Estimated by a model fitted to DFT

Q: What does ML-predicted r2SCAN+rVV10 give for P63/mmc Cr2AlC(0001) on P21 Te2O5(001) (remark: this method failed a lab check: work of separation)?
A: The ideal work of separation is 3.1 J/m2.

Q: What does ML-predicted r2SCAN+rVV10 give for PtAl(110) grown on SrAs(101̄0) (remark: this method failed a lab check: work of separation)?
A: The ideal work of separation is 2 J/m2.

Q: What does ML-predicted r2SCAN+rVV10 give for Os(0001)/rhenium diboride-structured ReB₂(101̄0) (remark: this method has passed no lab check, and failed one on pairs that react)?
A: The ideal work of separation is 5.2 J/m2.

Q: What does ML-predicted r2SCAN+rVV10 give for LaRu₂(100) grown on Pt₂Si(112)?
A: The ideal work of separation is 3.2 J/m2.

Q: What does ML-predicted r2SCAN+rVV10 give for CrO₂(101) grown on KCuO₂(010) (remark: this method failed a lab check: work of separation)?
A: The ideal work of separation is 0.7 J/m2.

Q: What does ML-predicted r2SCAN+rVV10 give for TiIr₃(110) grown on TiO(201̄)?
A: The ideal work of separation is 4.1 J/m2.

Q: What does ML-predicted r2SCAN+rVV10 give for NbGa₃(112) grown on GdNbO₄(010) (remark: this method failed a lab check: work of separation)?
A: The ideal work of separation is 1.2 J/m2.

Q: What does ML-predicted r2SCAN+rVV10 give for Cd(0001) on ZrO2(001) (tetragonal zirconia structure) (remark: this method failed a lab check: a work of adhesion's change between two substrates)?
A: The ideal work of separation is 0.5 J/m2.